Surrogate-model predictions

ML-predicted HSE06 gives Ba on Hf's site next to a vacancy of Zr in Hf0.5Zr0.5O2 in hafnia's polar orthorhombic form, with Hf and Zr in alternate (001) planes a binding energy when E_F lies at mid-gap of -0.31 eV.